Surrogate-model predictions

crystal & symmetry & case & functional & remark & result \\
\hline
monoclinic zirconia & - & complex of a Si atom occupying an O lattice site and a Sc atom occupying a Zr lattice site (SiO–ScZr) & estimated DFT-HSE06 & shallow levels aren't counted & E(2-/3-) - E$_{VBM}$ 3.64 eV \\
4H-SiC & P63mc & Ge on Si's site next to Re on C's site & ML-DFT-HSE06 & - & association energy for (Ge$_\text{Si}$-Re$_\text{C}$)$^{+}$ from Ge$_\text{Si}^{0}$ + Re$_\text{C}^{+}$ (> 0 is attractive) 0.17 eV \\